crystal  symmetry  theory  shear modulus [GPa]
YScMgRu  P4mm  ML-r2SCAN  35.1
Sr2Ni3N2  Aea2  ML-r2SCAN  36.9
NbPdZn2  C2/m  ML-r2SCAN  52
ITi2S4  P2/c  ML-r2SCAN  13.6
Ba5ZrNb3O13  I4mm  ML-r2SCAN  79
ScNb7N10  Pm  ML-r2SCAN  166
Sr2Sc2Bi2As  I4/mmm  ML-r²SCAN+rVV10  26.2
Ba2SbRuO6  P-1  ML-r2SCAN  61
Ta3W2V  Cmcm  ML-r2SCAN  76
Zn5Co2O8  R3m  ML-r²SCAN+U  45.5
PbBi8Ge5O24  I-4  ML-r2SCAN  38.5
TiW(PO4)3  P63  ML-r²SCAN+U  41.9
SrMgPd2Ga  I-4m2  ML-r2SCAN  21.3
Ca4Sb2O  I4/mmm  ML-r²SCAN+rVV10  38.6
Ca2Sn2Rh  Immm  ML-r2SCAN  30.2
Cu5MnSi  Cm  ML-r2SCAN  52
Sr2MgSbN  P4/mmm  ML-r2SCAN  45.8
ThNi2Pt3  P6/mmm  ML-r2SCAN  88
ZrCuZn  P63/mmc  ML-r2SCAN  56
Gd8Ti  I4/mmm  ML-r2SCAN  21.0
KNi2LaS4  Ama2  ML-r²SCAN+rVV10  19.2
Nb6ReSb4Mo3  Pc  ML-r2SCAN  75
Ba2As6Te9  P-62m  ML-r2SCAN  10.0
Mo6FeNi  Pm-3  ML-r2SCAN  114